ML estimates for materials that may not exist (not first-principles results)

[ML-r²SCAN+rVV10 with HSE06 band edges] CoAl (111) [Pm-3m]/ThCu2P2 (0001) [P-3m1] interface (remark: this method failed a lab check): Schottky barrier height for electrons = -0.12 eV
[ML-r²SCAN+rVV10 with HSE06 band edges] P4/mbm V3B2(100) on Fm-3m Be2C(111) (remark: this method failed a lab check): Schottky barrier height for electrons = 1.05 eV
[ML-r²SCAN+rVV10 with HSE06 band edges] La (0001) [P63/mmc]/YSF (0001) [P63/mmc] interface (remark: this method failed a lab check): Schottky barrier height for electrons = 0.22 eV
[ML-r²SCAN+rVV10 with HSE06 band edges] Os (0001) [P63/mmc]/Cu2CdGeSe4 (001) [I-42m] interface (remark: this method failed a lab check): Schottky barrier height for electrons = 0.20 eV